Estimates for ideal, clean interfaces

Task: estimate the estimated r2SCAN+rVV10 result for Im-3m Li(110) on Pm-3m BaZrO3(100) (remark: this method failed a lab check: work of separation).
Answer: work of separation W_sep 1.12 J/m2

Q: What does estimated r2SCAN+rVV10 give for a film of NbGe2(10-10) [P6_222] on Nb3S4(10-10) [P6_3/m]?
A: The work of separation W_sep is 2.34 J/m2.

Task: estimate the estimated r2SCAN+rVV10 result for a film of NiB(111) [Cmcm] on Cu2MgSiS4(010) [Pmn2_1] (remark: this method failed a lab check: work of separation).
Answer: work of separation W_sep 0.92 J/m2

Task: estimate the estimated r2SCAN+rVV10 result for a film of Ir(111) [Fm-3m] on BeTe(111)A [F-43m] (remark: this method failed a lab check: work of separation).
Answer: work of separation W_sep 2.15 J/m2

Task: estimate the estimated r2SCAN+rVV10 result for a film of Hf5Si3(0001) [P6_3/mcm] on Si3N4(0001) [P6_3/m] (remark: this method failed a lab check: work of separation).
Answer: work of separation W_sep 4.19 J/m2

Task: estimate the estimated r2SCAN+rVV10 result for a film of Mg(0001) [P6_3/mmc] on Bi2Te3(0001) [R-3m] (remark: this method failed a lab check: work of separation).
Answer: work of separation W_sep 0.57 J/m2

Q: What does estimated r2SCAN+rVV10 give for a film of RbLaSe2(11-20) [R-3m] on Y6WO12(10-11) [R-3]?
A: The work of separation W_sep is 1.16 J/m2.

Task: estimate the estimated r2SCAN+rVV10 result for a film of HfSi(210) [Pnma] on Ar(100) [Fm-3m] (remark: this method failed a lab check: work of separation).
Answer: work of separation W_sep 0.17 J/m2

Q: What does estimated r2SCAN+rVV10 give for a film of W(100) [Im-3m] on Ni3C(10-14) [R-3c]?
A: The work of separation W_sep is 5.6 J/m2.

Q: What does estimated r2SCAN+rVV10 give for Pm-3m TbHg(111) on Cmcm YGe(111)?
A: The work of separation W_sep is 2.02 J/m2.

Task: estimate the estimated r2SCAN+rVV10 result for a film of SnO2(110) [P4_2/mnm] on Sr2Ta2O7(010) [Cmcm].
Answer: work of separation W_sep 0.61 J/m2

Task: estimate the estimated r2SCAN+rVV10 result for a film of Ti3AlN(100) [Pm-3m] on TaC(100) [Fm-3m].
Answer: work of separation W_sep 2.62 J/m2